| crystal | theory | remark | Young's modulus [GPa] |
|---|---|---|---|
| amorphous N60Ba33W7 at 3.097 g/cm³ | ML-r2SCAN+rVV10 | a learned potential made the glass | 117 |